Output of a DFT surrogate for known or invented materials (not first-principles results).

glassy 69.3SiO2·30.7Ta2O5
functional: ML-r2SCAN+rVV10
remark: a learned potential made the glass
formation energy per atom: -2.98 eV atom⁻¹

Pt7Cu on AlSb(001)
functional: ML-DFT (r2SCAN)
interface energy: -2.09 J m-2

Au5GaIn3LiPd6 (P4/mmm, #123), (111) surface
functional: ML-DFT (r2SCAN)
surface energy σ: 1.08 J m-2

YCu2Si2 (I4/mmm), (001) surface
functional: ML-r2SCAN+rVV10
surface energy σ: 2.12 J m-2

MnFe2Cu2Pd18Au (P-3m1)
functional: ML-DFT (r2SCAN)
predicted bandgap: 0.00 eV

AgIn14La2Mg2Zn (P-4m2, #115)
functional: ML-DFT (r2SCAN)
Drude plasma energy ħΩ_p: 4.41 eV

AuGa4IrSc2 (Amm2, #38)
functional: ML-DFT (r2SCAN)
Drude plasma energy ħΩ_p: 3.96 eV

glassy Si0.83Zr0.17O0.332N1.112
functional: ML-r2SCAN+rVV10
remark: a learned potential made the glass
formation energy per atom: -1.56 eV atom⁻¹

Fe3O10OsSr2 (Pbcn, #60)
functional: ML-r2SCAN+U+rVV10
Drude plasma energy ħΩ_p: 0.47 eV

Mg8Rh2Zn (C2/m, #12), (010) surface
functional: ML-DFT (r2SCAN)
work function: 3.73 eV

Mg7NiO16V8 (P-1, #2)
functional: ML-hybrid DFT (HSE06)
formation energy from the elements: -2.52 eV atom⁻¹

F8V2W (P-1, #2)
functional: ML-r2SCAN+U
mh*: 9.3 mₑ

La5Sb2Te2 (Cmce, #64), (110) surface
functional: ML-r2SCAN+rVV10
work function: 3.00 eV

Al5B3Cr3Ru (Cmcm, #63)
functional: ML-DFT (r2SCAN)
predicted bandgap: 0.00 eV

BaGe3O9Ru (P-6c2, #188)
functional: ML-DFT (r2SCAN)
formation energy from the elements: -1.88 eV atom⁻¹

GeMoO14P2Tc2 (P4/n, #85)
functional: ML-DFT (r2SCAN)
clamped-ion permittivity ε∞ computed with the r2SCAN functional: 4.38